Machine-learning estimates, not calculations

estimated HSE06 run on polar orthorhombic HfO2, nearest-neighbor pair of Si at a Hf site and S at an O site finished: complex binding energy for total charge +6 = 3.19 eV
ML-predicted HSE06 run on 4H-SiC, Ge substituting for Si as a nearest neighbour of Sn substituting for C finished: reaction energy gain for Ge_Si(0) + Sn_C(0) → Ge_Si–Sn_C(0) = -0.18 eV
surrogate HSE06 run on diamond cubic Si, nearest-neighbor pair of an extra, interstitial iron atom and an As_Si substitution finished: binding energy of the +2 complex = -0.45 eV
estimated HSE06 run on beta-Ga2O3 (C2/m), nearest-neighbor pair of a Ga atom at an interstitial site and Mg on the Ga site finished: binding energy (positive if they attract) (Mg_Ga(-1) + Ga_i(+3) → Mg_Ga–Ga_i(+2)) = 2 eV
surrogate HSE06 run on zinc-blende GaSb (F-43m), Y-on-Ga substitution adjacent to N on the Sb sublattice finished: neutral binding energy = 0.73 eV
estimated HSE06 run on beta-Si3N4, Li on Si's site next to Sn on Si's site finished: binding energy associated with Li_Si(-1) + Sn_Si(0) → Li_Si–Sn_Si(-1) = 0.48 eV
surrogate HSE06 run on theta-Al2O3, substitutional Ge on the Al site immediately neighbouring one Li atom in place of a host Al atom finished: binding energy for E_F pinned at the conduction band's bottom = -0.69 eV
ML-estimated HSE06 run on zinc-blende BN, Li atom occupying a B site next to Mo on the B site finished: binding energy with the Fermi level at the conduction band's bottom = -0.03 eV
ML-r2SCAN run on InGaAs2 (P-4m2), interstitial W atom, q = 0, ordered zinc-blende finished: energy barrier for diffusion (excluding formation) = 0.79 eV
surrogate HSE06 run on rutile SnO2, nearest-neighbor pair of Sc on the Sn site and S substituting for O (remark: shallow levels aren't counted) finished: +3/+1 charge-state transition energy above the VBM = 1.38 eV
estimated HSE06 run on Ge, diffusing Au interstitials carrying total charge +1, diamond-cubic finished: migration barrier = 0.27 eV
estimated HSE06 run on quartz-type GeO2, Te at an O site paired with an extra, interstitial N atom (remark: shallow levels aren't counted) finished: depth of the +2/+1 level below the CBM = 3.95 eV
ML-estimated r2SCAN run on wurtzite ZnO, Fe_Zn–V_Zn pair with charge 0 finished: hopping barrier for long-range diffusion = 1.23 eV
estimated HSE06 run on Hf0.5Zr0.5O2 in hafnia's polar orthorhombic form, with Hf and Zr in alternate (001) planes, nearest-neighbor pair of W substituting for Hf and a C_Hf substitution (remark: shallow levels aren't counted) finished: location of ε(-3/-4) above the valence band edge = 4.89 eV
surrogate r2SCAN run on zinc-blende ZnTe, mobile interstitial Au in charge state +1 finished: migration barrier = 0.37 eV
ML-predicted HSE06 run on bixbyite Sc2O3, K on Sc's site next to a vacancy of Sc finished: binding energy (positive if they attract) (K_Sc(0) + v_Sc(0) → K_Sc–v_Sc(0)) = 2.2 eV
ML-predicted HSE06 run on α-quartz SiO2, vacancy of Si next to interstitial F finished: complex binding energy with E_F at the conduction band's bottom = -1.56 eV
ML-estimated HSE06 run on zinc-blende GaAs, Re at a site normally held by Ga and Cl substituting for As on neighbouring sites finished: binding energy with the Fermi level at mid-gap = 0.64 eV
surrogate HSE06 run on 2H-MoS2 (P63/mmc), Fe_Mo substitution paired with interstitial fluorine finished: binding energy of the complex formed via Fe_Mo(0) + F_i(-1) → Fe_Mo–F_i(-1) = -0.02 eV
estimated r2SCAN run on AlAs, -1 state of vacancy-assisted Ta on Al sites (with V_Al), zinc-blende finished: migration energy = 2.02 eV
ML-predicted HSE06 run on cubic Y2O3, nearest-neighbour configuration of Hf at a site normally held by Y and the Sn-on-Y substitution (remark: shallow levels aren't counted) finished: transition level above valence band (-1/-2) = 5.19 eV
ML-predicted HSE06 run on diamond, substitutional lithium on the carbon sublattice paired with a Sb_C substitution (remark: shallow levels aren't counted) finished: charge transition level (-1/-2) below the conduction band minimum = 1.01 eV
estimated HSE06 run on HfSiO4 (I41/amd), Al on Si's site next to Sn on Hf's site (remark: shallow levels aren't counted) finished: -1/-3 ionization level above the VBM = 5.59 eV
ML-predicted HSE06 run on InGaZnO4 (P2/m), Hf on the Ga site next to a V_Zn vacancy, an ordered alloy (remark: shallow levels aren't counted) finished: ε(+2/+1) measured down from the conduction band edge = 2.4 eV
ML-predicted HSE06 run on 2H-WSe2, substitutional F on the Se site in the first coordination shell of an empty W lattice site (remark: shallow levels aren't counted) finished: transition level above valence band (-1/-2) = 0.95 eV
estimated r2SCAN run on ZnSe, interstitial Y carrying total charge +3, zinc-blende finished: migration barrier = 1.36 eV
ML-HSE06 run on BeO (P63mc), Mo interstitial in the +2 charge state, wurtzite finished: long-range migration barrier = 2.26 eV
surrogate HSE06 run on monoclinic ZrO2, C on O's site next to In on Zr's site finished: binding energy (positive if they attract) (between neutral defects) = 3.12 eV
surrogate HSE06 run on fluorite CeO2, single Be atom replacing Ce immediately neighbouring the Be_i defect (remark: shallow levels aren't counted) finished: ε(-1/-2) − E_V = 3.34 eV
estimated HSE06 run on hexagonal La2O3, 1NN complex of the Mn interstitial with an interstitial H atom (remark: shallow levels aren't counted) finished: +6/+5 ionization level above the VBM = 0.68 eV
surrogate r2SCAN run on Y3Al5O12 (Ia-3d), Br on interstitial sites with charge +1, garnet finished: kinetic barrier to long-range diffusion = 1.06 eV
ML-predicted HSE06 run on wurtzite GaN, first-neighbour pair formed by Ni at an interstitial site and the Sn_Ga substitutional defect finished: stabilization energy of the pair in Sn_Ga(+1) + Ni_i(+1) → Sn_Ga–Ni_i(+2) = -0.62 eV